Surrogate-model predictions

| crystal | theory | remark | interfacial work of separation [J/m²] |
|---|---|---|---|
| Fm-3m VH2(110) on P-4m2 InGaP2(001) [zincblende (100)] | ML-predicted r²SCAN+rVV10 | this method failed a lab check: work of separation | 1.76 |
| Al(100) [Fm-3m]/MgTe(10-10) [P6_3mc] junction | ML-predicted r²SCAN+rVV10 | this method failed a lab check: work of separation | 0.53 |
| C2/m NbTe2(20-1) on P63/mmc Sr(0001) | ML-predicted r²SCAN+rVV10 | - | 1.54 |
| MnSb(10-10) [P6_3/mmc]/LaLuO3(100) [Pnma] junction | ML-predicted r²SCAN+rVV10 | this method failed a lab check: work of separation | 1.23 |